Approximate values from a learned model for known or invented materials (not calculations)

We ran ML-r²SCAN on the GaP (001)–ScB2 interface and found that its interface energy is 0.73 J/m². We ran ML-r²SCAN on the ZnSe (110)–ScCu interface and found that its interface energy is -1.21 J/m². When the O-terminated diamond (110)–ZrGe2 interface is calculated with ML-r²SCAN, the interface energy is -2.77 J/m². When the AlSb (001)–VN interface is calculated with ML-r²SCAN, the interface energy is 0.49 J/m².